Calculated results with some random noise added

approximate r2SCAN gives substitutional Ta on the Ti sublattice diffusing with a Ti vacancy in C54 TiSi2 a long-range migration barrier (in all three dimensions) of 5.05 eV.
approximate r2SCAN predicts that Au in interstitial configuration, q = +1 in SiC (3C) has a migration barrier (in all three dimensions) of 2.65 eV.
approximate HSE06 gives In at a Ga site next to N replacing an O atom in β-Ga2O3 (remark: In_Ga–N_O(+4) can rearrange into a lower defect; In_Ga–N_O(+4) has rearranged away from the named sites; In_Ga–N_O(+4) may not be converged; the host may rearrange around In_Ga–N_O(+4)) a thermodynamic +4/+1 level above the valence band of 0.54 eV.
approximate HSE06 gives the nearest-neighbour configuration of the V_Ca defect and the H interstitial in fluorite CaF2 (remark: the host may rearrange around v_Ca–H_i(+1)) a transition level for +1/0 relative to the VBM of 1.37 eV.